# Neural-network predictions for real and hypothetical materials

According to ML-r²SCAN+U and HSE06, silver nickel yttrium fluoride (AgNiYF6) (space group No. 163) has a static dielectric constant of 6.51.
According to ML-r²SCAN+U, K3Na2Cu3Ti4O12 (space group No. 12) has a static dielectric constant of 18.3.
According to ML-HSE06, Ba2LuHfHO5 (space group No. 123) has a static dielectric constant of 29.7.
At the ML-HSE06 level, Sr8Mg16S3O21 (space group Pmma) shows a static dielectric constant of 14.6.
According to ML-r²SCAN+U, with HSE06's ε∞, nickel vanadium oxide (NiV2O6) (space group No. 10) has a static dielectric constant of 17.2.
At the ML-r2SCAN level, Li3AlGeO5 (space group No. 33) shows a static dielectric constant of 6.11.
According to ML-r²SCAN+U and HSE06, Ba2Zn2VF12 (space group P21/c) has a static dielectric constant of 11.2.
At the ML-r²SCAN and r²SCAN+rVV10 level, Si14Ge2O31 (space group No. 149) shows a static dielectric constant of 4.64.